A fitted model's guesses for known or invented materials.

With ML-r²SCAN+rVV10, we obtain for FrPuH$_{6}$ (P$\bar{3}$1c) an effective hole mass parallel to the ab plane of 20.8 m₀.

Calculations on ordered Cs$_{0.5}$K$_{0.5}$CuTe$_{0.5}$S$_{0.5}$ (Pmmn) with ML-r²SCAN yield a modulus of hydrostatic compression of 16 GPa.

With ML-r²SCAN, we obtain for SrNiCoP$_{2}$ (I$\bar{4}$m2) a Weiss temperature of 225 K.

With ML-r²SCAN, we obtain for RuZnGe$_{4}$ (Pmm2) a C$_{12}$ of 67 GPa.